A fitted model's guesses (not simulated directly):

(311)-oriented MgAl₂O₄ surface in Fd3̄m, from the bulk band edges by ML-HSE → ionization potential 7.81 eV
TiS3 in P-1, (001) surface, from the bulk band edges by ML-HSE → ionization potential 5.86 eV
(011)-oriented Cs₂Li₃LaO₄ surface in Ibam, from the bulk band edges by ML-r²SCAN → ionization potential 2.83 eV
(102)-oriented Na₇Al₈SiTe₁₄S₃ surface in P1̄, from the bulk band edges by ML-r²SCAN → ionization potential 5.05 eV
(101̄)-oriented Ca₅GeTe₆ surface in C2/m, from the bulk band edges by ML-r2SCAN+rVV10 → ionization potential 4.81 eV
RbTa3O6(SeO3)2 in P-3m1, (11-20) surface, from the bulk band edges by ML-HSE → ionization potential 8.48 eV
(100)-oriented CsLu₂CuSe₄ surface in P2₁, from the bulk band edges by ML-r2SCAN+rVV10 → ionization potential 3.60 eV
CuSiO3 in Pbcn, (001) surface, from the bulk band edges by ML-HSE → ionization potential 8.15 eV
(111)-oriented NiPtSc₂O₆ surface in P2₁/c, from the bulk band edges by ML-HSE → ionization potential 6.91 eV
(010)-oriented BiGa₃O₆ surface in Pbca, from the bulk band edges by ML-r²SCAN → ionization potential 6.55 eV
(0001)-oriented TlNdS₂ surface in R3̄m, from the bulk band edges by ML-HSE (remark: 4f levels left out) → ionization potential 4.34 eV
(101̄)-oriented Hg₂VO₃ surface in C2/m, from the bulk band edges by ML-r²SCAN → ionization potential 5.79 eV